Surrogate-model predictions

ML-predicted r²SCAN+rVV10 gives P63/mmc TiSe(10-10) on I4/mcm KInTe2(110) (remark: this method failed a lab check: work of separation) a work of separation of 0.66 J/m². ML-predicted r²SCAN+rVV10 gives rhombohedral NaTmS2 (0001) on cubic BaO (100) a work of separation of 0.66 J/m². ML-predicted r²SCAN+rVV10 gives TaN (10-11) [P-6m2] on hexagonal TaS2 (0001) a work of separation of 2.87 J/m². ML-predicted r²SCAN+rVV10 predicts that cubic Pt (111) on cubic V3Sb (110) has a work of separation of 6.4 J/m². ML-predicted r²SCAN+rVV10 predicts that cubic CoSi2 (110) on cubic CoAl (110) has a work of separation of 3.77 J/m². ML-predicted r²SCAN+rVV10 predicts that hexagonal Zr5Ge3 (10-10) on cubic Si (111) (remark: this method failed a lab check: work of separation) has a work of separation of 3.46 J/m². ML-predicted r²SCAN+rVV10 gives F-43m SiC(110) on P63mc InN(10-10) a work of separation of 2.36 J/m². ML-predicted r²SCAN+rVV10 predicts that hexagonal YCu5 (11-21) on rhombohedral La4Ti3O12 (0001) (remark: this method failed a lab check: work of separation) has a work of separation of 1.45 J/m². ML-predicted r²SCAN+rVV10 gives cubic NaCl (100) on tetragonal SrHCl (001) a work of separation of 0.55 J/m². ML-predicted r²SCAN+rVV10 gives rhombohedral KSmS2 (10-11) on tetragonal AgGaS2 (110) a work of separation of 0.52 J/m². ML-predicted r²SCAN+rVV10 gives tetragonal CuInSe2 (101) on hexagonal InGaO3 (0001) a work of separation of 0.95 J/m². ML-predicted r²SCAN+rVV10 gives cubic VN (100) on orthorhombic PtGeSe (010) (remark: this method failed a lab check: work of separation) a work of separation of 1.31 J/m². ML-predicted r²SCAN+rVV10 gives orthorhombic ZrSi (001) on cubic PrMg (100) a work of separation of 2.04 J/m². ML-predicted r²SCAN+rVV10 predicts that tetragonal MnPd (110) on hexagonal YGa2 (0001) has a work of separation of 2.94 J/m². ML-predicted r²SCAN+rVV10 gives rhombohedral TlBiS2 (01-12) on rhombohedral KLaO2 (0001) a work of separation of 0.27 J/m². ML-predicted r²SCAN+rVV10 gives rhombohedral Ti8C5 (01-12) on cubic LiAlGe (110) (remark: this method failed a lab check: work of separation) a work of separation of 2.41 J/m².